Rough figures, taken from calculations and perturbed at random

Crystal; Symmetry; Case; Method; Remark; Result
monoclinic HfO2; -; Lu on Hf's site next to Lu on Hf's site; approximate HSE06; "the host may rearrange around Lu_Hf–Lu_Hf(+1); a lower state of Lu_Hf–Lu_Hf(+1) may be missing"; binding energy of the complex formed via Lu_Hf(0) + Lu_Hf(+1) → Lu_Hf–Lu_Hf(+1) 0.95 eV
alpha-GaN; -; nearest-neighbor pair of a H atom at an interstitial site and a Sn atom occupying a Ga site; approximate HSE06; -; binding energy (positive if they attract) (Sn_Ga(+1) + H_i(-1) → Sn_Ga–H_i(0)) 1.19 eV
diamond cubic Si; -; complex of tin at a silicon site and an oxygen atom at an interstitial site; approximate HSE06; -; Fermi-level-dependent binding energy at the conduction band's bottom 0.13 eV
α-quartz SiO2; P3221; P on Si's site next to a vacancy of O; approximate HSE06; P_Si–v_O(+3) may not be converged; reaction energy gain for P_Si(+1) + v_O(+2) → P_Si–v_O(+3) -2.23 eV
Hf0.5Zr0.5O2 in hafnia's polar orthorhombic form, with Hf and Zr in alternate (001) planes; -; Ga occupying one Hf site and substitutional W on the Hf site on neighbouring sites; approximate HSE06; a level of Ga_Hf–W_Hf may be missing; binding energy (positive if they attract) (Ga_Hf(-1) + W_Hf(+1) → Ga_Hf–W_Hf(0)) 0.19 eV
α-Al2O3; R-3c; C on O's site next to Mg on Al's site; approximate HSE06; -; binding energy of the complex formed via C_O(+1) + Mg_Al(-1) → C_O–Mg_Al(0) 0.61 eV
hafnon, HfSiO4; -; O vacancy beside Al in place of one Si atom; approximate HSE06; -; energy released by the reaction Al_Si(-1) + v_O(0) → Al_Si–v_O(-1) -0.06 eV